Crystal; Space group; Method; Remark; Result
Na28H18N4O8V2; P-1; ML-r²SCAN+rVV10; -; m_h 31.3 mₑ
RuGaIn3Y4; P4/mmm; ML-r²SCAN; -; predicted energy gap 0.00 eV
P-6m2 MoP(10-11) on Pnma NiSi(001), fit 2; -; ML-r²SCAN+rVV10; this method failed a lab check; work of separation (WoS) 3.32 J m-2
film of Mo on Cd2SeTe (001); -; ML-r²SCAN; -; interfacial energy per unit area (γ_int) 1.35 J m-2
UYAl2Te4; P2/m; ML-r²SCAN+rVV10; -; enthalpy of formation -0.84 eV/atom
CsTlWBr6; P312; ML-HSE06; -; predicted energy gap 0.99 eV
Co28P31Te41 glass (at.%); -; ML-r²SCAN; a learned potential made the glass; dens. 5.54 g/cc
AgCd2GaS4; Pmn21; ML-r²SCAN+rVV10; without LO-TO splitting; ω_max(Γ) 356 cm-1
Ga13Ge23Se14S50 glass (at.%); -; ML-r²SCAN+D3; a learned potential made the glass; formation energy -0.38 eV/atom
Zr glass (mass density 3.254 g cm⁻³); -; ML-r²SCAN+rVV10; a learned potential made the glass; Young's modulus E 132 GPa
Rh (111) bonded to Sr-terminated cubic perovskite-type SrMoO3 (001); -; ML-r²SCAN+rVV10; this method failed a lab check; interfacial cleavage energy 1.61 J m-2
Mg2YAsSe2; P-3m1; an ML model of an optimally tuned hybrid with spin-orbit coupling; -; predicted energy gap 1.47 eV